Surrogate-model predictions

| compound | space group | case | functional | result |
|---|---|---|---|---|
| 4H-SiC | P6₃mc | pair made of Zr at the C position and O at the C position (Zr(C)–O(C)) | ML-estimated HSE | Eb for neutral pair from neutral constituents (energy released on pairing) 1.55 eV |
| diamond cubic Si | Fd-3m | vacancy of Si next to interstitial Fe | ML-HSE | Eb for v(Si)⁻¹ + Feᵢ⁺¹ → (v(Si)–Feᵢ)⁰ (energy released on pairing) 2.1 eV |
| monoclinic HfO₂ | - | pair made of Ca at the Hf position and Ag at the Hf position (Ca(Hf)–Ag(Hf)) | ML-estimated HSE | Eb for neutral pair from neutral constituents (energy released on pairing) 0.95 eV |